Estimates for ideal, clean interfaces

Formula & Functional & Remark & Result \\
\hline
rock-salt ThP(100)/tetragonal TaO2(110) interface & ML-estimated r2SCAN+rVV10 & - & separation work 1.5 J/m2 \\
cubic SrTl(111)/fluorite-type NiSi2(111) interface & ML-estimated r2SCAN+rVV10 & - & separation work 1.61 J/m2 \\
I4/mcm W5Si3(100) on Fm-3m Pd(111) & ML-estimated r2SCAN+rVV10 & - & separation work 4.01 J/m2 \\
fcc Cu(111)/cubic Laves phase YPt2(110) interface & ML-estimated r2SCAN+rVV10 & - & separation work 3.1 J/m2 \\
Ca(111) in contact with scheelite-type LiYF4(112) & ML-estimated r2SCAN+rVV10 & this method failed a lab check: a work of adhesion's change between two substrates & ideal work of separation (W_sep) 0.6 J/m2 \\
monoclinic Li3TaO4(001)/tetragonal PrOBr(001) interface & ML-estimated r2SCAN+rVV10 & - & separation work 0.41 J/m2 \\
hexagonal Hf2S(0001)/rock-salt LiF(100) interface & ML-estimated r2SCAN+rVV10 & this method failed a lab check: work of separation & separation work 0.58 J/m2 \\
P6/mmm CoSn(20-21) on Fd-3m HfW2(111) & ML-estimated r2SCAN+rVV10 & - & separation work 4.39 J/m2 \\